| Compound | Theory | Valence band offset Ev(KMgF3) − Ev(Sb2TeSe2) [eV] |
|---|---|---|
| cubic KMgF3 (110)/rhombohedral Sb2TeSe2 (0001) heterojunction | ML-r2SCAN+rVV10 with HSE06 band edges | -5.51 |